Surrogate-model predictions

Task: estimate the ML-predicted r2SCAN+rVV10 result for P6_3/mmc Nb2AlC (10-10) on Fm-3m Mg2Si (110) (remark: this method failed a lab check: work of separation).
Answer: work of separation 1.75 J/m²

Task: estimate the ML-predicted r2SCAN+rVV10 result for Ag (001) deposited on rutile-structured RuO2 (100) (remark: this method has passed no lab check, and failed one on pairs that react).
Answer: work of separation 1.31 J/m²

Task: estimate the ML-predicted r2SCAN+rVV10 result for Fm-3m NdTe (100) on Fm-3m Ni (111).
Answer: work of separation 2.29 J/m²

Task: estimate the ML-predicted r2SCAN+rVV10 result for Fd-3m YIr2 (110) on P2_1/m ZrS3 (001) (remark: this method failed a lab check: work of separation).
Answer: work of separation 2.23 J/m²

Task: estimate the ML-predicted r2SCAN+rVV10 result for P4/nmm CuMnAs (001) on Cmcm TiSi2 (010).
Answer: work of separation 3.28 J/m²

Task: estimate the ML-predicted r2SCAN+rVV10 result for Fm-3m Rh (111) on C2/c Y2GeO5 (110) (remark: this method failed a lab check: work of separation).
Answer: work of separation 1.7 J/m²

Task: estimate the ML-predicted r2SCAN+rVV10 result for P4/mmm Sr2Nb5O9 (001) on Fd-3m LiGa (100).
Answer: work of separation 1.72 J/m²

Task: estimate the ML-predicted r2SCAN+rVV10 result for Pnnm PtGe2 (101) on Fm-3m YH2 (111).
Answer: work of separation 2.06 J/m²

Task: estimate the ML-predicted r2SCAN+rVV10 result for C2/m TaSb2 (10-1) on P2_1/m Pt6Si5 (001).
Answer: work of separation 1.76 J/m²

Task: estimate the ML-predicted r2SCAN+rVV10 result for P42/m PdS(001) on P4/nmm PbBrF(001).
Answer: work of separation 0.33 J/m²

Q: What does ML-predicted r2SCAN+rVV10 give for P2_1/m TaS3 (10-2) on I4_1md NbAs (001)?
A: The work of separation is 2.53 J/m².

Q: What does ML-predicted r2SCAN+rVV10 give for P6/mmm TiB2(0001) on R-3m Bi(0001)?
A: The work of separation is 2 J/m².